Machine-learning estimates, not calculations

ML-r²SCAN+rVV10 gives R3m NiS (11-20)/Fm-3m PbS (100) (remark: this method failed a lab check: work of separation) a W_sep of 0.53 J m⁻².
ML-r²SCAN+rVV10 gives P6/mmm YSi2 (10-10)/I-4 ZnAl2Te4 (100) (remark: this method failed a lab check: work of separation) a W_sep of 0.23 J m⁻².
ML-r²SCAN+rVV10 predicts that P6_3/mmc Ta2AlC (0001)/R-3 CaSnO3 (01-12) (remark: this method failed a lab check: work of separation) has a W_sep of 2.82 J m⁻².
ML-r²SCAN+rVV10 predicts that Fm-3m CaS (100)/F-43m ScAuSn (100) has a W_sep of 0.71 J m⁻².
ML-r²SCAN+rVV10 predicts that I4/mmm In (110)/R-3m RbDyO2 (10-11) (remark: this method failed a lab check: work of separation) has a W_sep of 0.8 J m⁻².
ML-r²SCAN+rVV10 predicts that P6/mmm LaGa2 (0001)/Fd-3m LuRh2 (110) has a W_sep of 3.67 J m⁻².
ML-r²SCAN+rVV10 gives Fm-3m Co2MnAl (110)/Pbam Bi2Al4O9 (010) (remark: this method failed a lab check: work of separation) a W_sep of 1.18 J m⁻².
ML-r²SCAN+rVV10 predicts that Im-3m Fe (110)/I-42d CdSnAs2 (110) (remark: this method failed a lab check: work of separation) has a W_sep of 2.26 J m⁻².
ML-r²SCAN+rVV10 gives Fm-3m Fe3Si (100)/Cmcm BaCu4S3 (010) (remark: this method failed a lab check: work of separation) a W_sep of 1.67 J m⁻².
ML-r²SCAN+rVV10 predicts that La(111) on Ti-ended Ti2AlC(0001) (211 MAX structure) (remark: this method has passed no lab check, and failed one on pairs that react) has a W_sep of 2.77 J m⁻².
ML-r²SCAN+rVV10 gives Cmcm BaPd (010)/Pnma Ni2Si (100) a W_sep of 1.89 J m⁻².
ML-r²SCAN+rVV10 gives I4/mmm Pt2Si (112)/Fm-3m SrF2 (111) (remark: this method failed a lab check: work of separation) a W_sep of 0.44 J m⁻².